Predictions of a model fitted to DFT (not calculations)

Within ML-hybrid DFT (HSE06), orthorhombic Hf₃ZrTi₂O₁₂ (#39) is found to have an electronic part of the relative permittivity (εel) of 4.82.
monoclinic LaSe₂ (lanthanum diselenide) (#12) was studied in ML-DFT (r2SCAN), where its ion-clamped dielectric constant (r²SCAN) equals 7.68.
Within ML-hybrid DFT (HSE06), cubic Mg₃Si₆As₈ (#212) is found to have an electronic part of the relative permittivity (εel) of 8.4.
Within ML-r2SCAN+U, Si5O2N2 (P21) is found to have an electronic part of the relative permittivity (εel) of 5.45.
Within ML-hybrid DFT (HSE06), rhombohedral BaSr₃Au₄F₂₄ (#160) is found to have an electronic part of the relative permittivity (εel) of 2.65.
triclinic Rb₂GeS₃ (#2) was studied in ML-hybrid DFT (HSE06), where its electronic part of the relative permittivity (εel) equals 3.40.
Within ML-DFT (r2SCAN), triclinic Li₃Sc₃HfS₈ (#2) is found to have an ion-clamped dielectric constant (r²SCAN) of 6.35.
rhombohedral BiGaO₃ (#167) was studied in ML-DFT (r2SCAN), where its ion-clamped dielectric constant (r²SCAN) equals 6.19.
tetragonal Nb₄Ni₅Sn₅ (#82) was studied in ML-DFT (r2SCAN), where its ion-clamped dielectric constant (r²SCAN) equals 24.2.
Within ML-DFT (r2SCAN), cubic ZrSe₂O₈ (#198) is found to have an ion-clamped dielectric constant (r²SCAN) of 3.05.
monoclinic MnSnSeS (#12) was studied in ML-hybrid DFT (HSE06), where its electronic part of the relative permittivity (εel) equals 10.7.
rhombohedral MnZrF₆ (manganese hexafluorozirconate) (#148) was studied in ML-r2SCAN+U and HSE06, where its electronic part of the relative permittivity (εel) equals 2.11.
Within ML-hybrid DFT (HSE06), triclinic Y₂GeO₄(CO₃) (#2) is found to have an electronic part of the relative permittivity (εel) of 3.31.
orthorhombic Li₅NiO₄ (#41) was studied in ML-r2SCAN+U and HSE06, where its electronic part of the relative permittivity (εel) equals 3.32.
tetragonal LiGaS₂ (lithium thiogallate) (#122) was studied in ML-DFT (r2SCAN), where its electronic part of the relative permittivity (εel) equals 4.57.
monoclinic PbSiF₆ (lead fluorosilicate) (#15) was studied in ML-DFT (r2SCAN), where its ion-clamped dielectric constant (r²SCAN) equals 2.53.
Within ML-DFT (r2SCAN), pyrite-type zinc disulfide is found to have an electronic part of the relative permittivity (εel) of 7.45.
rhombohedral AgPbZrNbO₆ (#146) was studied in ML-DFT (r2SCAN), where its ion-clamped dielectric constant (r²SCAN) equals 5.83.
Within ML-hybrid DFT (HSE06), triclinic Ba₂In₂BiTe₅Se (#2) is found to have an electronic part of the relative permittivity (εel) of 8.4.
hexagonal Sr₃Co(CN)₃ (#176) was studied in ML-DFT (r2SCAN), where its electronic part of the relative permittivity (εel) equals 5.64.
Within ML-hybrid DFT (HSE06), tetragonal TiNbV₂O₉Cl (#85) is found to have an electronic part of the relative permittivity (εel) of 4.29.
Within ML-r2SCAN+U and HSE06, triclinic AgNiVO₄ (#2) is found to have an electronic part of the relative permittivity (εel) of 4.70.
Within ML-hybrid DFT (HSE06), monoclinic Mg₃(VO₄)₂ (#14) is found to have an electronic part of the relative permittivity (εel) of 3.28.
CsHgBi (Cmcm) was studied in ML-DFT (r2SCAN), where its electronic part of the relative permittivity (εel) equals 9.5.
orthorhombic RbCuTe₄ (#19) was studied in ML-DFT (r2SCAN), where its ion-clamped dielectric constant (r²SCAN) equals 12.7.
Ca3PaTa5O18 (P321) was studied in ML-DFT (r2SCAN), where its electronic part of the relative permittivity (εel) equals 4.33.
orthorhombic Cs₂MgSiS₄ (#70) was studied in ML-hybrid DFT (HSE06), where its electronic part of the relative permittivity (εel) equals 3.31.
Within ML-DFT (r2SCAN), monoclinic Mg₃WN₄ (#12) is found to have an electronic part of the relative permittivity (εel) of 5.01.
orthorhombic Y₄Ta₃Po₂Ir₃Se₁₆ (#31) was studied in ML-r2SCAN and r2SCAN+rVV10, where its electronic part of the relative permittivity (εel) equals 11.9.
Within ML-DFT (r2SCAN), orthorhombic MgZn₃Se₄ (#25) is found to have an electronic part of the relative permittivity (εel) of 5.72.
hexagonal Cs₄Sr₃₆H₁₃N₂₁ (#186) was studied in ML-DFT (r2SCAN), where its ion-clamped dielectric constant (r²SCAN) equals 4.98.
Within ML-DFT (r2SCAN), Li4Al2TaNbO10 (Pm) is found to have an ion-clamped dielectric constant (r²SCAN) of 3.87.